Approximate values from a learned model for possibly hypothetical materials.

When a-Se0.59Ge0.3S0.11 is calculated with an ML model of a learned potential, the mass density (ρ) is 3.69 g/cm³.
We ran ML-r2SCAN with HSE06's shift on a-Lu0.45Sc0.37Li0.18O1.32 (remark: a learned potential made the glass; this method failed a lab check) and found that its estimated E_g (Tauc) is 5.28 eV.